# A fitted model's guesses

Calculations on triclinic Ca₁₂H₁₅Re₃O₄ in P1 with ML-r2SCAN+rVV10 yield a predicted bandgap energy of 1.12 eV.
With ML-r2SCAN with hybrid band edges, we obtain for amorphous Sc0.6Y0.4O1.5 on SiGe3 (remark: a learned potential made the glass; this method failed a lab check) a conduction band lineup (insulator measured from the semiconductor) of 2.38 eV.
With ML-r²SCAN, we obtain for orthorhombic Ir₆MnW₅ in Pmm2 a shear modulus G of 176 GPa.
With ML-r2SCAN+U, we obtain for monoclinic Mn₃Cu₂O₈ in C2/m a bulk modulus of 161 GPa.
With ML-TASK, we obtain for trigonal ScLiSe₂ in P3m1 a predicted bandgap energy of 2.50 eV.
Calculations on a ruthenium aluminide (110) coating on sinoite-structured disilicon dinitride oxide (110) with ML-r2SCAN+rVV10 (remark: this method failed a lab check) yield an ideal work of separation (W_sep) of 2.11 J m-2.
With ML-HSE, we obtain for GeAs4S7 in P-3m1 a clamped-ion dielectric permittivity ε(∞) of 19.0.
Calculations on a fcc palladium(110)/rhombohedral sodium yttrium sulfide (10-14) Schottky contact with ML-r2SCAN+rVV10 with HSE06 band edges (remark: this method failed a lab check) yield an electron injection barrier of 1.19 eV.
With ML-r2SCAN+rVV10 with HSE06 band edges, we obtain for an arsenic-site vacancy in rhombohedral AlCdAsTe in R3m (remark: further charges may be stable) an ε(+/0) − E_v of 0.60 eV.
With ML-r²SCAN, we obtain for Mg2Au in Pnma a ρ(300 K) of 8.4 μΩ cm.
With ML-r²SCAN, we obtain for trigonal TaBaAsO₆ in P312 an electron effective mass of 0.69 m_e.
Calculations on a chromium(110) coating on WSi-terminated W5Si3-structured pentatungsten trisilicide (110) with ML-r2SCAN+rVV10 (remark: this method failed a lab check) yield an ideal work of separation (W_sep) of 4.52 J m-2.